Machine-learning estimates, not calculations

Crystal, Theory, Remark, Result
Pm-3m YPt3(110) on R-3m LiRhO2(10-14), ML-predicted r²SCAN+rVV10, this method failed a lab check: work of separation, ideal work of separation (W_sep) 2.3 J/m²
Hf(0001)/V2O5(001) stack, ML-predicted r²SCAN+rVV10, this method failed a lab check: a work of adhesion's change between two substrates, separation work 4.6 J/m²
tetragonal TiAl3(112)/rhombohedral Ga2O3(01-12) stack, ML-predicted r²SCAN+rVV10, this method failed a lab check: work of separation, ideal work of separation (W_sep) 2.2 J/m²
Li(110)/SrMoO4(001) stack, ML-predicted r²SCAN+rVV10, this method failed a lab check: a work of adhesion's change between two substrates, separation work 1.2 J/m²
hexagonal Ta5N6(0001)/orthorhombic Ni3B(010) stack, ML-predicted r²SCAN+rVV10, -, ideal work of separation (W_sep) 4.5 J/m²
Cmcm ZrSi2(021) on P63/mmc Ru(10-11), ML-predicted r²SCAN+rVV10, -, ideal work of separation (W_sep) 4.8 J/m²
Cmcm YSi(010) on P63/mcm Ti5Si3(10-10), ML-predicted r²SCAN+rVV10, -, ideal work of separation (W_sep) 2.7 J/m²
tetragonal CoSn2(110)/tetragonal Sr3Ti2O7(001) stack, ML-predicted r²SCAN+rVV10, this method failed a lab check: work of separation, ideal work of separation (W_sep) 0.8 J/m²
hexagonal MgMoN2(0001)/cubic MgO(100) stack, ML-predicted r²SCAN+rVV10, -, ideal work of separation (W_sep) 1.1 J/m²
Pm-3m YMg(111) on P63/mmc Ho(0001), ML-predicted r²SCAN+rVV10, -, ideal work of separation (W_sep) 2.2 J/m²
rhombohedral HgIn(10-14)/tetragonal AgGaS2(101) stack, ML-predicted r²SCAN+rVV10, this method failed a lab check: work of separation, ideal work of separation (W_sep) 0.9 J/m²
cubic MgPd(100)/orthorhombic Cu2GeTe3(010) stack, ML-predicted r²SCAN+rVV10, -, ideal work of separation (W_sep) 1.7 J/m²
Pm-3m BaSnO3(110) on P21/c Ca3WO6(001), ML-predicted r²SCAN+rVV10, -, ideal work of separation (W_sep) 1.4 J/m²
Cmcm Nb2B3(010) on P4/mbm Hf3Ge2(100), ML-predicted r²SCAN+rVV10, -, ideal work of separation (W_sep) 4 J/m²
tetragonal YSi2(101)/orthorhombic Ti3B4(001) stack, ML-predicted r²SCAN+rVV10, -, ideal work of separation (W_sep) 3 J/m²
Rh(001)/Ta-terminated Ta2N(10−11) stack, ML-predicted r²SCAN+rVV10, "this method has passed no lab check, and failed one on pairs that react", separation work 6 J/m²
P63/mmc Co(0001) on Fm-3m Cs2TeBr6(111), ML-predicted r²SCAN+rVV10, this method failed a lab check: work of separation, ideal work of separation (W_sep) 0.9 J/m²
Pm-3m TbMg(110) on I41/a CaMoO4(001), ML-predicted r²SCAN+rVV10, this method failed a lab check: work of separation, ideal work of separation (W_sep) 2 J/m²
rhombohedral B6P(10-11)/orthorhombic LaYO3(001) stack, ML-predicted r²SCAN+rVV10, -, ideal work of separation (W_sep) 2.5 J/m²
Pbam Bi2Al4O9(010) on F-43m ZnSe(110), ML-predicted r²SCAN+rVV10, -, ideal work of separation (W_sep) 0.4 J/m²
tetragonal Ta3B2(100)/rhombohedral AgScO2(11-20) stack, ML-predicted r²SCAN+rVV10, this method failed a lab check: work of separation, ideal work of separation (W_sep) 2.6 J/m²
cubic TaN(100)/tetragonal Ba3SiO5(001) stack, ML-predicted r²SCAN+rVV10, this method failed a lab check: work of separation, ideal work of separation (W_sep) 1.4 J/m²
Pnma GeSe(100) on P42/mnm ZnSb2O6(100), ML-predicted r²SCAN+rVV10, -, ideal work of separation (W_sep) 0.5 J/m²
hexagonal MoP(0001)/hexagonal MgB2(10-11) stack, ML-predicted r²SCAN+rVV10, -, ideal work of separation (W_sep) 4.6 J/m²